# Properties predicted by machine learning for possibly hypothetical materials (not simulated directly)

When a (2 1 1)-oriented surface of PtAg [#227] is calculated with ML-r2SCAN, the specific surface energy is 1.54 J/m².

We ran ML-r2SCAN on LuMgAlO$_4$ [#62] and found that its predicted energy band gap is 4.94 eV.

When a (0 1 0)-oriented surface of Cd$_4$Cu$_2$GeTe$_2$Se$_5$ [#7] is calculated with an ML model of the study of adsorption in HSE06+D4 (starting from r²SCAN's structures), the H* adsorption energy ΔE$_{ads}$ (hybrid DFT, HSE06+D4) is 0.86 eV.

We ran ML-r2SCAN on MgMnNb$_2$AgO$_8$ [#2] and found that its effective mass of a hole (m*$_h$) is 10.8 m₀.

We ran ML-HSE06 with spin–orbit coupling on the In$_{0.3125}$Ga$_{0.6875}$As–In$_{0.4375}$Al$_{0.5625}$As$_{0.5}$P$_{0.5}$ heterointerface on a (001) InP substrate (remark: this method failed a lab check) and found that its valence band step from In$_{0.4375}$Al$_{0.5625}$As$_{0.5}$P$_{0.5}$ to In$_{0.3125}$Ga$_{0.6875}$As is 0.47 eV.

We ran ML-HSE06 on Ba3GeO4 [Pmn21] and found that its electronic dielectric constant is 3.88.

We ran ML-r²SCAN+rVV10 on BaPdGe$_2$ [#63] and found that its shear modulus is 31.1 GPa.

When Cd3B3Ge2AsO14 [P321] is calculated with ML-r2SCAN, the ε$_{elec}$ from r2SCAN is 3.45.

When Tb$_2$PbO [#129] is calculated with ML-r2SCAN, the plasma frequency is 1.88 eV.

When PdGa on CdSe(10$\bar{1}$0) is calculated with ML-r²SCAN with HSE06 band edges (remark: this method failed a lab check), the n-type barrier height is 0.07 eV.

When the (10-17) surface of In4Cu2AsPSe4 [R3m] (from the bulk band edges) is calculated with ML-r2SCAN, the valence band maximum below the vacuum level is 4.90 eV.

We ran an ML model of a learned potential on amorphous Si-Y-O (cation ratio Si:Y = 54:46) and found that its specific mass is 3.70 g/cm^3.

When SrRu2Sn8 [Cccm] is calculated with ML-r2SCAN, the formation energy is -0.21 eV atom⁻¹.

We ran ML-r2SCAN on the (001) surface of FeAsS [P21/c] and found that its valence band maximum below the vacuum level is 5.17 eV.

When Ag$_3$AuS$_2$ [#214] is calculated with ML-r2SCAN, the shear modulus is 12.4 GPa.

We ran ML-r2SCAN on amorphous As39Zr26Se35 (remark: a learned potential made the glass) and found that its static k value is 19.6.